Surrogate-model predictions

Calculations on Cd on Sc's site next to interstitial F in cubic Sc2O3 with surrogate HSE06 yield a binding energy of the neutral pair of 0.88 eV.

Calculations on Cl in place of one Si atom next to a Li atom at an interstitial site in diamond cubic Si (Fd-3m) with surrogate HSE06 yield a Fermi-level-dependent binding energy at the valence band's top of -0.6 eV.

Calculations on substitutional manganese on the hafnium sublattice paired with a hafnium atom at an interstitial site in monoclinic HfO2 (P21/c) with ML-estimated HSE06 yield a charge-conserving binding energy for Mn_Hf(-2) + Hf_i(+4) → Mn_Hf–Hf_i(+2) of 3.52 eV.

Calculations on substitutional selenium on the phosphorus sublattice paired with tellurium substituting for phosphorus in zinc-blende GaP with estimated HSE06 yield a pair binding energy for a Fermi level at the conduction band's bottom of -0.37 eV.

Calculations on cadmium on the gallium site next to a N_i interstitial in wurtzite GaN with estimated HSE06 yield a reaction energy gain for Cd_Ga(-1) + N_i(+1) → Cd_Ga–N_i(0) of 0.84 eV.

With estimated HSE06, we obtain for an indium atom occupying an aluminum site beside an In_Al substitution in α-Al2O3 a binding energy of the pair in charge state +1 of 0.12 eV.

With ML-HSE06, we obtain for fluorine substituting for sulfur beside substitutional chlorine on the sulfur sublattice in bulk 2H-MoS2 an equilibrium binding energy at the conduction band's bottom of 0.47 eV.

With surrogate HSE06, we obtain for C on the N sublattice and substitutional Mg on the Si site side by side in beta-Si3N4 (P63/m) a reaction energy gain for C_N(+1) + Mg_Si(0) → C_N–Mg_Si(+1) of 1.97 eV.

Calculations on the first-neighbour pair formed by W on the Al sublattice and one Hf atom in place of a host Al atom in zinc-blende AlAs with ML-HSE06 yield a charge-conserving binding energy for Hf_Al(+1) + W_Al(-1) → Hf_Al–W_Al(0) of 0.65 eV.

With ML-estimated HSE06, we obtain for Ca on Ga's site next to interstitial Mn in β-Ga2O3 a binding energy (positive if they attract) (between neutral defects) of 3.45 eV.

With ML-estimated HSE06, we obtain for Bi on Ge's site next to a vacancy of Ge in diamond-cubic Ge (Fd-3m) a pair binding energy for a Fermi level at the conduction band's bottom of 1.75 eV.

Calculations on a nearest-neighbor pair of the sulfur vacancy and a scandium atom occupying a tungsten site in tungstenite (WS2) (P63/mmc) with surrogate HSE06 yield a binding energy with the Fermi level at the conduction band's bottom of 0.01 eV.